{"formula": "C₈H₁₁NO₂S", "sg": "P-1", "xc": "ML-r2SCAN + spin-orbit coupling", "coefficient α of the linear-in-k spin splitting in the conduction band [eV Å]": 0.000}
{"formula": "MgGeS₃", "sg": "P2₁/c", "xc": "ML-r2SCAN + spin-orbit coupling", "coefficient α of the linear-in-k spin splitting in the conduction band [eV Å]": 0.000}
{"formula": "Li₂CdSiTe₃S", "sg": "P2₁", "xc": "ML-r2SCAN + spin-orbit coupling", "coefficient α of the linear-in-k spin splitting in the conduction band [eV Å]": 0.254}
{"formula": "Cs₃InTe₃", "sg": "C2/m", "xc": "ML-r2SCAN + spin-orbit coupling", "coefficient α of the linear-in-k spin splitting in the conduction band [eV Å]": 0.000}
{"formula": "C22H20N6O10Zn", "sg": "P-1", "xc": "ML-r2SCAN + spin-orbit coupling", "coefficient α of the linear-in-k spin splitting in the conduction band [eV Å]": 0.000}
{"formula": "Cs₂Cd₂Po₂S", "sg": "C2/m", "xc": "ML-r2SCAN + spin-orbit coupling", "coefficient α of the linear-in-k spin splitting in the conduction band [eV Å]": 0.000}
{"formula": "C2H8N4O4S2", "sg": "P-1", "xc": "ML-r2SCAN + spin-orbit coupling", "coefficient α of the linear-in-k spin splitting in the conduction band [eV Å]": 0.000}
{"formula": "CsHgBr₂", "sg": "I-42m", "xc": "ML-r2SCAN + spin-orbit coupling", "coefficient α of the linear-in-k spin splitting in the conduction band [eV Å]": 0.102}
{"formula": "CdIn₂Se₃S", "sg": "P1", "xc": "ML-r2SCAN + spin-orbit coupling", "coefficient α of the linear-in-k spin splitting in the conduction band [eV Å]": 0.113}
{"formula": "Ca5Hg5P6O24F2", "sg": "P63/m", "xc": "ML-r2SCAN + spin-orbit coupling", "coefficient α of the linear-in-k spin splitting in the conduction band [eV Å]": 0.000}
{"formula": "ZnIn₂Se₃", "sg": "R3m", "xc": "ML-r2SCAN + spin-orbit coupling", "coefficient α of the linear-in-k spin splitting in the conduction band [eV Å]": 0.154}
{"formula": "CaSbAsO₆", "sg": "P-31c", "xc": "ML-r2SCAN + spin-orbit coupling", "coefficient α of the linear-in-k spin splitting in the conduction band [eV Å]": 0.000}